Within ML-r²SCAN, Sm2Hf2O7 [Fd-3m] is found to have a G-modulus of 102 GPa. the orthorhombic chromium oxyhydroxide(010) surface [Pmn2₁] was studied in ML-r2SCAN+rVV10, where its ionisation energy equals 4.27 eV. Within ML-r²SCAN, In3Hf on amorphous ZrO2 (remark: a learned potential made the glass) is found to have an ideal work of separation with unrelaxed surfaces of 1.05 J/m^2. Si0.91Al0.09O0.53N0.95 glass was studied in ML-r2SCAN+rVV10 (remark: a learned potential made the glass), where its energy of formation equals -1.67 eV per atom.